These calculated values have been blurred a little, so none is exact.

Applied to the N–Ca complex (N(O)–Ca(Zr)) in monoclinic ZrO2 (P21/c, monoclinic) (remark: the host may rearrange around Ca_Zr–N_O(0); the host may rearrange around Ca_Zr(0)), approximate HSE06 hybrid DFT gives the association energy for neutral pair from neutral constituents (> 0 is attractive) as about 2.8 eV.
Property: Schottky barrier Φp; system: a Zr9S2(110)/Bi2O2Te(101) stack (remark: this method failed a lab check: a barrier's change between two metals on one substrate); approximate r2SCAN+rVV10 with HSE06 band edges value: 0.92 eV.
Property: upper bound on the 3D migration barrier; system: Cl(i) migration in θ-Al2O3 (C2/m, monoclinic, 1+ charge state); approximate r2SCAN meta-GGA value: about 2.2 eV.
For the Li interstitial at the interface between Si0.75Ge0.25 and the Si(001) substrate (0.84×10¹⁴ cm⁻²) (remark: the alloy is an ordered stand-in), the E(impurity at interface) − E(impurity in bulk Si) at the approximate r2SCAN meta-GGA level of theory is -0.07 eV.
